Estimated by a model fitted to DFT

Crystal; Space group; System; Theory; Remark; Result
α-Al2O3; -; Ge replacing an Al atom next to an extra, interstitial Mn atom; ML-predicted HSE06; shallow levels aren't counted; position of the +3/+2 level above the VBM 2.85 eV
cubic GaAs; -; Sc substituting for Ga paired with a H interstitial; surrogate HSE06; shallow levels aren't counted; E(+1/-1) − E_VBM 0.87 eV
monoclinic HfO2; P21/c; interstitial H atom directly beside Sn on the Hf sublattice; ML-predicted HSE06; shallow levels aren't counted; ε(+1/-1) above the valence band maximum 3.9 eV
α-quartz SiO2; -; nearest-neighbour configuration of the Cu_i defect and a single Sc atom replacing Si; ML-predicted HSE06; shallow levels aren't counted; +1/0 level relative to the VBM 2.48 eV